Estimates from a network trained on simulations for known or invented materials (not calculations).

## LuGaTeO6 (P-31c)
ML-HSE06 results
estimated band-gap energy: 5.09 eV

## Fr2NaInCl6 (P-1)
ML-HSE06 results
estimated band-gap energy: 4.86 eV

## AgScGe3S5 (R3m)
ML-HSE06 results
estimated band-gap energy: 1.63 eV

## Mn(FeO)2(PO4)2 (C2/c)
ML-HSE06 results
estimated band-gap energy: 2.44 eV

## Cs9TaV2Cd3Se15 (C2/m)
ML-HSE06 results
estimated band-gap energy: 1.67 eV

## BaMg2Sb2 (P-3m1)
an ML model of an optimally tuned hybrid with spin-orbit coupling results
estimated band-gap energy: 1.41 eV

## NaLi2SF (I4/mcm)
ML-HSE06 results
estimated band-gap energy: 4.69 eV

## Sc3Ti3In2Pb3N11 (P-1)
ML-HSE06 results
estimated band-gap energy: 1.61 eV